# Learned estimates of DFT results for possibly hypothetical materials

At the ML-r2SCAN and r2SCAN+rVV10 level, triclinic CaPO3C·2H2O [P-1] shows a clamped-ion dielectric permittivity ε(∞) of 2.57. According to ML-HSE06, orthorhombic CaSeO3 [Pnma] has a clamped-ion dielectric permittivity ε(∞) of 3.20. According to ML-r²SCAN, Ba3Sc4B3N9 [P21] has a clamped-ion dielectric permittivity ε(∞) of 5.27. At the ML-r2SCAN0 level, trigonal Ca2SiO4 [P3] shows a clamped-ion dielectric permittivity ε(∞) of 2.67. According to ML-HSE06, orthorhombic Hf3O3N2 [Cmc21] has a clamped-ion dielectric permittivity ε(∞) of 4.73. At the ML-HSE06 level, orthorhombic CaDy2TiTeO9 [Imm2] shows a clamped-ion dielectric permittivity ε(∞) of 4.02. According to ML-r²SCAN, trigonal W2Si3O12 [P321] has a clamped-ion dielectric permittivity ε(∞) of 3.50. At the ML-r²SCAN level, BaGa4O7 [C2/c] shows a high-frequency dielectric constant ε_∞ (r2SCAN) of 3.17. At the ML-HSE06 level, monoclinic Mg2Zn2Si6SnN12 [C2/c] shows a clamped-ion dielectric permittivity ε(∞) of 4.37. According to ML-HSE06, tetragonal ordered Zn0.5Hg0.5CrS4 [I4122] has a clamped-ion dielectric permittivity ε(∞) of 8.4. At the ML-r2SCAN+U and HSE06 level, MgFeF4 [Cmmm] shows a clamped-ion dielectric permittivity ε(∞) of 2.11. According to ML-r²SCAN, tetragonal MgBe2P2 [P-4m2] has a high-frequency dielectric constant ε_∞ (r2SCAN) of 8.5. At the ML-HSE06 level, monoclinic LiVCs2O7 [P21] shows a clamped-ion dielectric permittivity ε(∞) of 2.57. According to ML-r²SCAN, rhombohedral ordered Si0.5Ge0.5P4Se8 [R-3] has a high-frequency dielectric constant ε_∞ (r2SCAN) of 9.2. At the ML-r2SCAN and HSE06 level, monoclinic Ra2AcTaO6 [C2/m] shows a clamped-ion dielectric permittivity ε(∞) of 4.04. At the ML-HSE06 level, monoclinic Mg3Te2O [Cc] shows a clamped-ion dielectric permittivity ε(∞) of 4.90. According to ML-r²SCAN, monoclinic BaAg2SnF8 [P2/m] has a clamped-ion dielectric permittivity ε(∞) of 2.49. At the ML-r²SCAN level, cubic Li3Al3P14 [F-43m] shows a high-frequency dielectric constant ε_∞ (r2SCAN) of 8.7. At the ML-r²SCAN level, tetragonal TaV3O10 [I4/mmm] shows a clamped-ion dielectric permittivity ε(∞) of 6.18. At the ML-HSEsol level, orthorhombic MgTa2O6 [Cmcm] shows a clamped-ion dielectric permittivity ε(∞) of 4.24. According to ML-HSE06, on the structure from r2SCAN+U, rhombohedral SnNi(BO3)2 [R-3] has a clamped-ion dielectric permittivity ε(∞) of 3.43. At the ML-HSE06 level, orthorhombic CsNiCrF6 [Imma] shows a clamped-ion dielectric permittivity ε(∞) of 2.35. According to ML-r²SCAN, orthorhombic Y3Sc3GaN7 [Cmmm] has a clamped-ion dielectric permittivity ε(∞) of 9.0. At the ML-r²SCAN level, monoclinic SmTaO4 [P2/c] shows a clamped-ion dielectric permittivity ε(∞) of 4.32.